A fitted model's guesses for known or invented materials (not calculations).

We ran ML-HSE06 on Ca9Zn3P8 (C2/m, monoclinic) and found that its electronic permittivity is 7.8.
We ran ML-RPBE on the Pt6InGe(215) surface (P4/mmm, tetragonal) and found that its adsorption energy of H by RPBE is -0.5 eV.
We ran ML-r2SCAN+U on Pr4MgMo2O12 (P-1, triclinic) and found that its electron effective mass is 6 electron masses.
We ran ML-HSE06+SOC on a GaAs1−xSbx (x = 0.3125)/AlxGa1−xAs (x = 0.875) heterostructure, pseudomorphic on In0.125Ga0.875As(001) (remark: this method failed a lab check) and found that its electron barrier from the first layer into the second is 0.1 eV.